K3AlAs2 [P-1], carbon substituting for arsenic
functional: ML-r²SCAN+rVV10 with HSE06 band edges
remark: further charges may be stable
acceptor ionization energy (0/-1): 0.83 eV

YRh2PtB [P4/mmm]
functional: ML-r²SCAN
estimated band gap: 0.00 eV

IrRu3O8 [C2/c]
functional: ML-r²SCAN
K_0: 265 GPa

(1-20) In3La(NO2)4(NO3)16 surface [P-1]
functional: ML-r²SCAN+rVV10
IP: 8.07 eV

KBa2IO6 [P21/c], (010) surface, from the bulk band edges
functional: ML-r²SCAN
IP: 5.97 eV

(210) NaEuMnH6 surface [F-43m]
functional: ML-r²SCAN
IP: 2.62 eV

Pnma Fe3C(010) on Cm InGa3N4(010) [wurtzite (11-20)]
functional: ML-r²SCAN+rVV10 with HSE06 band edges
remark: this method failed a lab check
electron injection barrier: 0.29 eV

Cs2Mn2InAlTe6 [C2]
functional: ML-r²SCAN
average LTC at 300 K excluding isotope scattering, from r2SCAN Boltzmann transport calculations: 0.39 W m-1 K-1

glassy Si0.68Ge0.18Zr0.14O2
functional: ML-r²SCAN
remark: a learned potential made the glass
zero-frequency dielectric constant: 5.21

glassy Ge25S17Se7Te51
functional: ML-r²SCAN+rVV10
remark: a learned potential made the glass
energy of formation: -0.04 eV/atom

TaS2/ZrS2 monolayer
functional: ML-r²SCAN+rVV10 with HSE06 band edges
remark: this method failed a lab check
electron injection barrier: 1.03 eV

Rb2GeTeS2 [P-1]
functional: ML-r²SCAN
average LTC at 300 K excluding isotope scattering, from r2SCAN Boltzmann transport calculations: 0.44 W m-1 K-1

InGaAs (In content 68.75%)/Al0.375Ga0.625As0.0625Sb0.9375 interface, (001) orientation, at the in-plane lattice constant of In0.25Al0.75As
functional: ML-HSE06 + spin-orbit coupling
remark: this method failed a lab check
conduction band offset (Al0.375Ga0.625As0.0625Sb0.9375 relative to In0.6875Ga0.3125As): 0.87 eV

fcc Al, dilute solid solution of silicon
functional: ML-r²SCAN
ΔH_sol (elemental solute reference): 0.66 eV

YBiCu2O2S2 [P4mm]
functional: ML-r²SCAN
electron band mass: 0.29 m0

CaSn0.5Ge0.5O3/CaSnO3 interface, (001) orientation, at the in-plane lattice constant of AgNbO3
functional: an ML model of a dielectric-dependent hybrid + spin-orbit coupling
remark: this method failed a lab check
conduction band offset (CaSnO3 relative to CaSn0.5Ge0.5O3): 0.29 eV